Estimates, from a fitted model

ML-estimated Debye temperature Θ_D [K]
Mn2.66Rh3Ir2B2 326
FP4Si12 (Im-3) 502
Ag0.3O0.7 (Fm-3m) 281
CrFe0.8Co1.2Ga 414
ZrDyNi (F-43m) 216
Cs0.4NdSnAu0.6 (P6_3mc) 186
indium sulfide bromide 169
Sr0.04Ba0.96Fe2Se2O 232
GdBe 289
NbTiCe (Im-3m) 186
HoAl2NC 534
Fe0.5Co0.5Sb2S4 246
TmBi2S 150
Be13Gd0.94Ca0.06 841
ytterbium disilicide 355
AgCo2H3Mo2O10 322